formula & space group & method & result \\
\hline
NaPdSe2 & Pnnm & ML-r2SCAN & predicted direct band gap 0.6 eV \\
B2Cs2LiO6Y & No. 57 & ML-r2SCAN & elastic modulus c12 37 GPa \\